Machine-learning estimates, not calculations

Crystal	Functional	Remark	Work of separation [J m⁻²]
Im-3m W(110) on P63/mmc GaS(0001)	ML-predicted r2SCAN+rVV10	this method failed a lab check: work of separation	0.88
Fm-3m TaC(100) on C2/m NbAs2(001)	ML-predicted r2SCAN+rVV10	-	2.79
trigonal HfTe<sub>2</sub>(0001) on top of monoclinic NdCuS<sub>2</sub>(001)	ML-predicted r2SCAN+rVV10	this method failed a lab check: work of separation	0.3
cubic LaNi<sub>2</sub>(110) on top of orthorhombic antiperovskite Sr<sub>3</sub>SiO(100)	ML-predicted r2SCAN+rVV10	this method failed a lab check: work of separation	1.55
monoclinic NbTe<sub>2</sub>(20-1) on top of wurtzite-derived Mg<sub>2</sub>PN<sub>3</sub>(100)	ML-predicted r2SCAN+rVV10	this method failed a lab check: work of separation	0.52
orthorhombic ZnSb(010) on top of tetragonal CuGaS<sub>2</sub>(103)	ML-predicted r2SCAN+rVV10	-	0.9
P3121 BiPO4(0001) on I41/amd YPO4(100)	ML-predicted r2SCAN+rVV10	-	0.77
cubic Fe(111) on top of fcc Th(111)	ML-predicted r2SCAN+rVV10	-	4.04
hexagonal MoC(10-10) on top of hexagonal Hf(0001)	ML-predicted r2SCAN+rVV10	-	6.09
trigonal AgScSe<sub>2</sub>(0001) on top of monoclinic Ag<sub>2</sub>SiS<sub>3</sub>(10-1)	ML-predicted r2SCAN+rVV10	-	0.71
tetragonal ZnGeP<sub>2</sub>(110) on top of antifluorite Na<sub>2</sub>O(110)	ML-predicted r2SCAN+rVV10	-	1.55
NiAl(110) on SiC(10−10) (4H structure)	ML-predicted r2SCAN+rVV10	this method failed its lab check	2.55